Estimates, from a fitted model

# ML-estimated highest zone-centre phonon frequency [meV]; ML-estimated volume per atom V₀ [Å³]; ML-estimated shear modulus [GPa]; ML-estimated volume modulus [gigapascals]
ReGa2Sc2O8 is 98.7 11.1 74 187
VNaOF4 is 121 13.6 14.6 22.3
Cu0.04Ca0.96MoO4 is 110 13.0 36.8 81
SrSiOS2 is 120 22 22.8 43.0
KAlH2CO5 is 373 10.7 28.6 41.4
Cmcm EuNi5Bi3 is 30.3 18.1 36.1 91
ZrSnSe is 27.4 21 60 103
P321 Cs3Sb1.37Bi0.63Cl9 is 38.4 34 7.3 13.9
BaCS3 is 145 24 11.5 26.2
P-1 CaZn2P2O8 is 142 13.0 29.0 61
Na2NiW2O8 is 114 11.9 44.0 89
GaCa2F7 is 72.7 13.1 33.7 69
Cd0.03Hg0.97Te is 17.0 34 14.4 43.1
Cs2ReH9 is 245 15.6 6.1 12.8
P4/mmm PtRb2Cl4 is 40.5 32 7.4 13.4
Li2Re3H3C3S4O6 is 310 15.4 13.2 25.8
NaMgP0.8V0.2O4 is 140 11.4 48.9 83
Immm CaHo2NiSe5 is 30.6 24 29.7 61
SnZnLa2O6 is 82.4 13.1 63 152
Ni2TaScO6 is 96.9 10.7 89 192
Be2Sc3I9Cl4 is 71.1 35 6.9 12.3
ZnBa4Si2N6 is 112 17.3 34.7 83
FeCrAs3 is 40.3 15.6 73 105
MnSr2SO6 is 133 13.0 40.2 96